{"formula": "AgRaSiO3(OH)", "sg": "P21", "case": "H vacancy", "xc": "ML-r²SCAN with HSE06 band edges", "remark": "further charges may be stable", "acceptor ionization energy (0/-1) [eV]": 1.06}
{"formula": "SnB2As4O11", "sg": "C2", "case": "(100) surface", "xc": "ML-r²SCAN", "γ_surf [J m⁻²]": 0.30}
{"formula": "Li2PdS2", "sg": "#71", "case": "F-for-S substitution, under the most favorable growth conditions for the defect", "xc": "ML-r²SCAN with HSE06 band edges", "remark": "further charges may be stable", "defect formation enthalpy with the Fermi energy at midgap [eV]": 1.97}
{"formula": "amorphous As13Ge6S81", "xc": "ML-HSE06", "remark": "a learned potential made the glass", "predicted band gap excluding tail states [eV]": 3.02}
{"formula": "Sc2Al2B2O9", "sg": "P2", "case": "at 300 K", "xc": "ML-r²SCAN", "κL (isotopically pure) [W m⁻¹ K⁻¹]": 11.5}
{"formula": "film of Cu(001) on TiAl-terminated Ti3AlC(111) (antiperovskite type)", "xc": "ML-r²SCAN+rVV10", "remark": "this method failed a lab check", "work of separation [J m⁻²]": 4.09}
{"formula": "Ba2SrAl2N4", "sg": "#2", "xc": "ML-r²SCAN", "E_f [eV per atom]": -1.12}
{"formula": "CoRhOTe", "sg": "#129", "xc": "ML-HSE06", "predicted E_gap [eV]": 0.00}
{"formula": "amorphous W78Ir18Fe4", "xc": "ML-r²SCAN", "remark": "a learned potential made the glass", "formation energy relative to the pure elements [eV per atom]": 0.26}
{"formula": "BaPdSnS4", "sg": "#6", "case": "S vacancy", "xc": "ML-r²SCAN+rVV10 with HSE06 band edges", "remark": "further charges may be stable", "acceptor ionization energy (0/-1) [eV]": 1.75}
{"formula": "AgInTeS", "sg": "#24", "xc": "ML-r²SCAN+rVV10", "E_f [eV per atom]": -0.41}
{"formula": "GaB26As27", "sg": "#5", "case": "at a temperature of 300 K", "xc": "ML-r²SCAN+rVV10", "κL (isotopically pure) [W m⁻¹ K⁻¹]": 148}